Neural-network predictions for known or invented materials

P63/mmc Hf(10-10) on I4/mmm Mn3Ga(001), fit 2
functional: ML-r2SCAN+rVV10
work function difference (film minus the substrate): -0.27 eV